Machine-learning estimates, not calculations

h-BN (space group P63/mmc), Na on B's site next to interstitial F by estimated HSE06 hybrid DFT (remark: shallow levels aren't counted) -> (-2/-1) defect level below the bottom of the conduction band 1.96 eV
beta-SiC, Cl–Cl defect pair (Cl<sub>C</sub>–Cl<sub>C</sub>) by ML-estimated HSE06 hybrid DFT -> pair binding energy for (Cl<sub>C</sub>–Cl<sub>C</sub>)[+4] formed from Cl<sub>C</sub>[+2] + Cl<sub>C</sub>[+2] (energy cost of separating the pair) -0.93 eV
polar orthorhombic HfO<sub>2</sub> (space group Pca2<sub>1</sub>, no. 29), O–W defect pair (O<sub>i</sub>–W<sub>Hf</sub>) by ML-HSE06 hybrid DFT -> pair binding energy for (W<sub>Hf</sub>–O<sub>i</sub>)[-5] formed from W<sub>Hf</sub>[-3] + O<sub>i</sub>[-2] (energy cost of separating the pair) -0.22 eV
diamond cubic Si (space group Fd-3m), Ag on Si's site next to Te on Si's site by estimated HSE06 hybrid DFT (remark: shallow levels aren't counted) -> (-1/0) defect level above the top of the valence band 0.91 eV
alpha-Al<sub>2</sub>O<sub>3</sub>, N–Zr defect pair (N<sub>i</sub>–Zr<sub>Al</sub>) by surrogate HSE06 hybrid DFT -> pair binding energy for (Zr<sub>Al</sub>–N<sub>i</sub>)[-1] formed from Zr<sub>Al</sub>[0] + N<sub>i</sub>[-1] (energy cost of separating the pair) 0.96 eV
alpha-quartz SiO<sub>2</sub> (space group P3<sub>2</sub>21, no. 154), Zn–Zn defect pair (Zn<sub>Si</sub>–Zn<sub>Si</sub>) by estimated HSE06 hybrid DFT (remark: shallow levels aren't counted) -> (-1/0) defect level above the top of the valence band 2.07 eV
wurtzite AlN, O–Cd defect pair (O<sub>N</sub>–Cd<sub>Al</sub>) by ML-predicted HSE06 hybrid DFT -> pair binding energy for (Cd<sub>Al</sub>–O<sub>N</sub>)[+1] formed from Cd<sub>Al</sub>[0] + O<sub>N</sub>[+1] (energy cost of separating the pair) 0.51 eV
MgO (space group Fm-3m, no. 225), vacancy–F defect pair (Vac<sub>O</sub>–F<sub>O</sub>) by ML-HSE06 hybrid DFT -> pair binding energy for (F<sub>O</sub>–Vac<sub>O</sub>)[+3] formed from F<sub>O</sub>[+1] + Vac<sub>O</sub>[+2] (energy cost of separating the pair) -0.76 eV
ordered Hf<sub>0.5</sub>Zr<sub>0.5</sub>O<sub>2</sub> (space group Pc, no. 7), Ti–Ag defect pair (Ti<sub>Hf</sub>–Ag<sub>Hf</sub>), ordered alloy by surrogate HSE06 hybrid DFT (remark: shallow levels aren't counted) -> (+1/+2) defect level below the bottom of the conduction band 5.19 eV
wurtzite GaN, H–Zr defect pair (H<sub>i</sub>–Zr<sub>Ga</sub>) by ML-predicted HSE06 hybrid DFT -> pair binding energy for Fermi energy at the valence band edge (energy cost of separating the pair) -0.24 eV
ZrO<sub>2</sub> (space group P4<sub>2</sub>/nmc, no. 137), migration of the Ba<sub>Zr</sub>–Vac<sub>Zr</sub> pair, tetragonal, -6 charge state by ML-r2SCAN meta-GGA -> migration barrier 3.13 eV
C (space group Fd-3m), Ge on C's site next to Sb on C's site by ML-estimated HSE06 hybrid DFT -> pair binding energy for (Ge<sub>C</sub>–Sb<sub>C</sub>)[+1] formed from Ge<sub>C</sub>[0] + Sb<sub>C</sub>[+1] (energy cost of separating the pair) -2.87 eV